These calculated values have been blurred a little, so none is exact

Calculations on a fluorine substitutional on oxygen complexed with a lanthanum substitutional on hafnium in ferroelectric orthorhombic hafnium oxide with approximate HSE06 hybrid DFT (remark: the host may rearrange around F_O–La_Hf(+2); the host may rearrange around La_Hf(+1)) yield an Eb (F_O[+] + La_Hf[+] → (F_O-La_Hf)[2+], > 0 is attractive) of 0 eV.